ML estimates:

formula	theory	remark	result
Sb₃Ru/Al₂O₃ interface	ML-DFT-r2SCAN	a learned potential made the glass; this method failed a lab check	eWF 4.73 eV
PbZr₀.₂₅Ge₀.₇₅O₃/PbTiO₃ heterojunction on SrTiO₃(001)	an ML model of a dielectric-dependent hybrid + spin-orbit coupling	this method failed a lab check	conduction band offset ΔEc (positive if lower in the first layer) -0.43 eV